These calculated values have been blurred a little, so none is exact.

Our approximate r2SCAN (VASP, unrelaxed) estimate of the segregation energy from the bulk for Si0.5Ge0.5 contacted by an amorphous Ti0.50(Si,Ge)0.50 film containing phosphorus on germanium site 6 (adjacent to 7 Ti, 1 Ge and 1 Si, sample 4) is about -1.5 eV.
Approximate HSE06 predicts the binding energy (positive if they attract) (between neutral defects) for substitutional B on the Si site neighboring substitutional F on the C site in 4H-silicon carbide to be 4.27 eV.
This section concerns an orthorhombic AlGaN2(100) [wurtzite (11-20)]/tetragonal Cu2ZnGeS4(001) junction, whose valence offset (film less substrate) in approximate r2SCAN+rVV10 with HSE06 band edges is about -0.5 eV.
When a crystalline V3Pt gate on a-ZrO2, with 7 O/nm² at the interface (remark: a learned potential made the glass) is treated with approximate r2SCAN, the unrelaxed work of separation is about 3.40 J/m².
Method: approximate r2SCAN; property: solute-vacancy binding energy (positive if they attract); structure: diffusion of Ta-site Au via Ta vacancies in bcc tantalum (Im-3m, No. 229); value: 0.31 eV.
The approximate r2SCAN+rVV10 functional places the work of separation for P4/mmm FePt(101) on Pmn21 Te2SO7(110) (remark: this method failed a lab check: work of separation) at about 0.66 J/m².
Modelling Sc in place of Ga or In at the interface of In0.5Ga0.5P on GaAs(001) (1.56×10¹⁴ per cm²) with approximate r2SCAN, one finds that the energy relative to the main interface site (in place of Ga, in the interior of In0.5Ga0.5P) is about -0.1 eV.
The entry for substitutional C on the O site neighboring an interstitial F atom in α-quartz silica (P3221, No. 154) (remark: C_O–F_i(+3) can rearrange into a lower defect; C_O–F_i(+3) may not be converged; C_O–F_i can rearrange into a lower defect; the host may rearrange around C_O–F_i(+3)) records the approximate HSE06 metastable transition level below conduction band (+3/+2) as 5.9 eV.
System: diffusion of Ti-site Al via Ti vacancies in C54 titanium disilicide (Fddd, No. 70); functional: approximate r2SCAN; migration barrier (within the (0 0 1) plane): about 4.05 eV.
The binding energy (positive if they attract) (Ca_Al(+1) + La_Al(+1) → Ca_Al–La_Al(+2)) obtained with approximate HSE06 for Ca on Al's site next to La on Al's site in alpha-Al2O3 (R-3c) is 1.0 eV.
